Output of a DFT surrogate for real and hypothetical materials (not simulated directly).

Task: estimate the ML-r2SCAN+rVV10 result for cubic SrO (100) on monoclinic ScTaO4 (010).
Answer: shortest distance across 2.0 Å

Task: estimate the ML-r2SCAN+rVV10 result for cubic ZnGa2O4 (110) on tetragonal TaNi2 (110).
Answer: shortest distance across 2.0 Å

Q: What does ML-r2SCAN+rVV10 give for monoclinic ZnSiO3 (110) on cubic SrO (100)?
A: The shortest distance across is 1.9 Å.

Task: estimate the ML-r2SCAN+rVV10 result for cubic Ag2O (110) on tetragonal Ga2S3 (001).
Answer: shortest distance across 1.8 Å

Q: What does ML-r2SCAN+rVV10 give for monoclinic ZnSiO3 (100) on cubic SiC2N4 (100)?
A: The shortest distance across is 1.7 Å.

Q: What does ML-r2SCAN+rVV10 give for tetragonal SrWO4 (101) on rhombohedral KTbS2 (0001)?
A: The shortest distance across is 2.6 Å.

Q: What does ML-r2SCAN+rVV10 give for tetragonal ThOTe (001) on rhombohedral AlF3 (01-12)?
A: The shortest distance across is 3.1 Å.

Q: What does ML-r2SCAN+rVV10 give for cubic SiGe (110) on rhombohedral Ca2PI (10-11)?
A: The shortest distance across is 2.3 Å.

Task: estimate the ML-r2SCAN+rVV10 result for cubic ScPt3 (100) on tetragonal BaHfN2 (001).
Answer: shortest distance across 2.1 Å

Q: What does ML-r2SCAN+rVV10 give for orthorhombic GeAsSe (001) on 4H SiC (11-20)?
A: The shortest distance across is 2.3 Å.

Q: What does ML-r2SCAN+rVV10 give for cubic Si (100) on monoclinic Ba2TiO4 (10-1)?
A: The shortest distance across is 1.7 Å.

Task: estimate the ML-r2SCAN+rVV10 result for trigonal La2O3 (0001) on rhombohedral ZnGeO3 (0001).
Answer: shortest distance across 1.9 Å

Q: What does ML-r2SCAN+rVV10 give for tetragonal Zr2Ni (110) on monoclinic Ba2Bi2O5 (10-1)?
A: The shortest distance across is 1.9 Å.

Task: estimate the ML-r2SCAN+rVV10 result for cubic HfO2 (110) on cubic ZnTe (100).
Answer: shortest distance across 1.9 Å

Task: estimate the ML-r2SCAN+rVV10 result for hexagonal Re (0001) on orthorhombic GeS (100), coincidence cell 2.
Answer: shortest distance across 2.4 Å

Q: What does ML-r2SCAN+rVV10 give for orthorhombic Sn2S3 (001) on cubic Rb2O (100)?
A: The shortest distance across is 3.4 Å.

Task: estimate the ML-r2SCAN+rVV10 result for tetragonal RuO2 (100) on tetragonal MoSi2 (110), coincidence cell 4.
Answer: shortest distance across 1.7 Å

Task: estimate the ML-r2SCAN+rVV10 result for tetragonal ZrSiS (001) on cubic LaAlO3 (110).
Answer: shortest distance across 2.4 Å

Q: What does ML-r2SCAN+rVV10 give for orthorhombic ScGe2 (021) on cubic CuCl (110)?
A: The shortest distance across is 2.3 Å.

Q: What does ML-r2SCAN+rVV10 give for orthorhombic BaPd (010) on orthorhombic Rb2PtS2 (013), coincidence cell 3?
A: The shortest distance across is 3.0 Å.

Q: What does ML-r2SCAN+rVV10 give for cubic CaO (100) on monoclinic TaON (100)?
A: The shortest distance across is 2.4 Å.

Task: estimate the ML-r2SCAN+rVV10 result for cubic Rh (100) on monoclinic GdTaO4 (001).
Answer: shortest distance across 2.0 Å

Q: What does ML-r2SCAN+rVV10 give for cubic KI (100) on tetragonal InBi (102)?
A: The shortest distance across is 3.5 Å.

Q: What does ML-r2SCAN+rVV10 give for cubic V (111) on cubic Cu3Au (100)?
A: The shortest distance across is 2.5 Å.